Output of a DFT surrogate for known or invented materials (not calculations)

[ML-r²SCAN+rVV10] a-Si79C21 (density 2.280 g/cm³) (remark: a learned potential made the glass): elastic modulus = 129 GPa